Estimates for ideal, clean interfaces

Crystal  Theory  Remark  Work of separation [J/m²]
cubic InAs(110) covered by tetragonal MoSi2(101)  ML-predicted r2SCAN+rVV10  this method failed a lab check: work of separation  1.58
cubic LuRh2(100) covered by monoclinic NbSb2(20-1)  ML-predicted r2SCAN+rVV10  -  2.67
tetragonal FePt(100) covered by hexagonal Ta2AlC(0001)  ML-predicted r2SCAN+rVV10  -  5.6
Fm-3m Ag(111) on Cmcm HfTe5(010)  ML-predicted r2SCAN+rVV10  -  0.7
cubic CsCl(110) covered by hexagonal YB2(10-10)  ML-predicted r2SCAN+rVV10  this method failed a lab check: work of separation  0.73
vacancy-ordered double perovskite Cs2ZrCl6(100) covered by tetragonal Mn2Au(001)  ML-predicted r2SCAN+rVV10  this method failed a lab check: work of separation  0.2
monoclinic HfZrO4(001) [ferroelectric hafnia (100)] covered by hexagonal CdSe(11-20)  ML-predicted r2SCAN+rVV10  -  0.64
cubic Cu3Au(110) covered by L12 NbRh3(100)  ML-predicted r2SCAN+rVV10  -  4.1
P6/mmm SrPd5(11-21) on I4/mmm TiH2(101)  ML-predicted r2SCAN+rVV10  -  2.64
cubic K2SiF6(111) covered by fcc Cu(111)  ML-predicted r2SCAN+rVV10  this method failed a lab check: work of separation  0.24
L12 HfIr3(110) covered by rutile IrO2(100)  ML-predicted r2SCAN+rVV10  -  3.68
tetragonal Cu2ZnGeS4(110) covered by tetragonal Mo3B2(201)  ML-predicted r2SCAN+rVV10  this method failed a lab check: work of separation  1.81
fcc Ni(110) covered by trigonal PtSe2(0001)  ML-predicted r2SCAN+rVV10  -  2.02
tetragonal Sr4P2O(110) covered by tetragonal CuAu(110)  ML-predicted r2SCAN+rVV10  this method failed a lab check: work of separation  1.11
orthorhombic Ru5Si3(100) covered by tetragonal PdHg(101)  ML-predicted r2SCAN+rVV10  -  2.84
rhombohedral B13C2(0001) covered by bcc Li(110)  ML-predicted r2SCAN+rVV10  -  3.09